Rough figures, taken from calculations and perturbed at random.

The approximate r2SCAN+rVV10 with HSE06 band edges value of the valence-band offset (PtTe<sub>2</sub> minus SnS) for SnS on PtTe2 (remark: this method failed a lab check: barrier for holes) is 0.9 eV.
The valence-band offset (HgI<sub>2</sub> minus WS<sub>2</sub>) that approximate r2SCAN+rVV10 with HSE06 band edges assigns to tungsten disulfide/mercuric iodide bilayer (remark: this method failed a lab check: barrier for holes) is about -1.0 eV.
Based on approximate r2SCAN+rVV10 with HSE06 band edges, the valence-band offset (MoTeS minus MoSeTe) for MoSeTe/MoTeS bilayer (remark: unreliable, as it has next to no gap; this method failed a lab check: barrier for holes) is estimated at about -0.94 eV.
Approximate r2SCAN+rVV10 with HSE06 band edges valence-band offset (GeSe minus WTeSe) for WTeSe/germanium selenide bilayer (remark: this method failed a lab check: barrier for holes): about 0.15 eV.
We report the approximate r2SCAN+rVV10 with HSE06 band edges valence-band offset (WS<sub>2</sub> minus PtSeTe) for PtSeTe/tungsten disulfide bilayer (remark: this method failed a lab check: barrier for holes) as -0.9 eV.
For ZrSeS/MoTeS bilayer (remark: this method failed a lab check: barrier for holes), approximate r2SCAN+rVV10 with HSE06 band edges gives the valence-band offset (MoTeS minus ZrSeS) as about 0.0 eV.
Our approximate r2SCAN+rVV10 with HSE06 band edges estimate of the valence-band offset (Mo<sub>0.25</sub>W<sub>0.75</sub>Se<sub>2</sub> minus GaSe) for gallium selenide/Mo<sub>0.25</sub>W<sub>0.75</sub>Se<sub>2</sub> bilayer (remark: this method failed a lab check: barrier for holes) is about 1.1 eV.
Here the valence-band offset (InSe minus Bi<sub>2</sub>Te<sub>3</sub>) for bismuth telluride/indium monoselenide bilayer (remark: this method failed a lab check: barrier for holes) is given by approximate r2SCAN+rVV10 with HSE06 band edges as about -0.8 eV.
With the approximate r2SCAN+rVV10 with HSE06 band edges functional, the valence-band offset (Mo<sub>0.25</sub>W<sub>0.75</sub>Se<sub>2</sub> minus MoTeS) for MoTeS/Mo<sub>0.25</sub>W<sub>0.75</sub>Se<sub>2</sub> bilayer (remark: this method failed a lab check: barrier for holes) works out to about 0.99 eV.
For reference, the approximate r2SCAN+rVV10 with HSE06 band edges valence-band offset (WS<sub>2</sub> minus ZrS<sub>3</sub>) for zirconium trisulfide/tungsten disulfide bilayer (remark: this method failed a lab check: barrier for holes) is 1.14 eV.
Our approximate r2SCAN+rVV10 with HSE06 band edges estimate of the valence-band offset (MoTe<sub>2</sub> minus SnS<sub>2</sub>) for tin disulfide/molybdenum ditelluride bilayer (remark: unreliable, as it has next to no gap; this method failed a lab check: barrier for holes) is about 1.84 eV.
Density functional theory with approximate r2SCAN+rVV10 with HSE06 band edges puts the valence-band offset (Mo<sub>0.75</sub>W<sub>0.25</sub>Se<sub>2</sub> minus PtTe<sub>2</sub>) for PtTe2 on Mo0.75W0.25Se2 (remark: this method failed a lab check: barrier for holes) at -0.75 eV.
If approximate r2SCAN+rVV10 with HSE06 band edges is used for WSSe/PtSSe bilayer (remark: this method failed a lab check: barrier for holes), the resulting valence-band offset (PtSSe minus WSSe) is about -0.67 eV.
The valence-band offset (WSe<sub>2</sub> minus SrFI) obtained with approximate r2SCAN+rVV10 with HSE06 band edges for SrFI/tungsten diselenide bilayer (remark: this method failed a lab check: barrier for holes) is 2.06 eV.
The short answer is that the approximate r2SCAN+rVV10 with HSE06 band edges valence-band offset (Sb<sub>2</sub>Te<sub>2</sub>Se minus WSi<sub>2</sub>N<sub>4</sub>) for WSi<sub>2</sub>N<sub>4</sub>/Sb<sub>2</sub>Te<sub>2</sub>Se bilayer (remark: this method failed a lab check: barrier for holes) is about 1.03 eV.
For BiBrTe on GaSe (remark: this method failed a lab check: barrier for holes), the valence-band offset (GaSe minus BiBrTe) at the approximate r2SCAN+rVV10 with HSE06 band edges level of theory is -0.23 eV.
